The numbers that follow are not calculations or measurements: all are machine-learned estimates of what the specified method would give. Some random noise has been added.

Our ML-predicted HSE06 estimate of the total binding energy (neutral cluster relative to all its separate neutral parts, positive if bound) for the vacancy-centred Se2AlV cluster in Si-I is about 6.2 eV.
What does ML-predicted HSE06 give for the binding energy (positive if they attract) (between neutral defects) of the (Hᵢ + C_O) complex in anatase TiO₂ (I4₁/amd, tetragonal)? 2.9 eV.
Turning to the Cu(001)/Ta3N5(110) interface with 1.2e15 boron atoms per square centimetre (remark: this method failed its lab check), the ML-predicted r²SCAN+rVV10 relaxed interfacial work of separation amounts to about 1.8 J/m^2.
The ML-predicted HSE06 number for the E_bind (positive = bound) for neutral pair from neutral constituents of Be-site Pd adjacent to O-site Se (Pd_Be–Se_O) in wurtzite beryllia (P6_3mc) is about 1.6 eV.
Using ML-predicted r²SCAN+rVV10, we find that the relaxed separation work for Sn(100) in contact with Ta-terminated Ta2N(0001) across an interface containing hydrogen at 6.6 atoms per nm² (remark: this method has passed no lab check, and failed one on pairs that react) is 2.33 J/m^2.
For the interface between Ag(111) and B-terminated TiB2(0001) containing a sheet density of 1.1e15 phosphorus atoms per cm² (remark: this method has passed no lab check, and failed one on pairs that react), the relaxed work of separation expected from ML-predicted r²SCAN+rVV10 is about 1.5 J/m^2.
The table lists the ML-predicted HSE06 pairing energy (isolated defects minus complex) for neutral pair from neutral constituents for a complex of chromium in an interstitial position and scandium incorporated on the indium sublattice in cubic In₂O₃ as 0.5 eV.
Density functional theory with ML-predicted r²SCAN puts the work of separation (relaxed separated slabs minus the joined interface, per unit area, with the impurity on its preferred side) for the Mo(110)/Pd-terminated PdCoO2(0001) stack with sulfur at a dose of 5.8e14 cm^-2 between the layers (remark: not checked against measurements) at 2.1 J/m^2.
Turning to an O substitutional on Si neighboring a W substitutional on Ge (O_Si–W_Ge) in zinc blende Si0.5Ge0.5 (F-43m, cubic, ordered mixed crystal), the ML-predicted HSE06 E_bind for neutral pair from neutral constituents (energy released on pairing) amounts to 2.91 eV.
For a defect pair in single-layer WSe2 with fluorine substituting for Se next to an adsorbed vanadium atom, ML-predicted HSE06 gives the defect-pair binding energy (all species neutral, positive for attraction) as about 2.83 eV.
